Machine-learning estimates, not calculations

P63/mmc V2GaC(0001) on P63/mmc NiSb(0001) / ML-predicted r2SCAN+rVV10 / work of separation (WoS): 4.09 J/m²
VP(10-10) [P6₃/mmc]/Pt(111) [Fm-3m] interface / ML-predicted r2SCAN+rVV10 / work of separation (WoS): 3.71 J/m²
Ta(110) [Im-3m]/CsICl₂(01-12) [R-3m] interface / ML-predicted r2SCAN+rVV10 (remark: this method failed a lab check: work of separation) / work of separation (WoS): 2.56 J/m²
Ta₂C(0001) [P-3m1]/NbTe₂(20-1) [C2/m] interface / ML-predicted r2SCAN+rVV10 / work of separation (WoS): 2.01 J/m²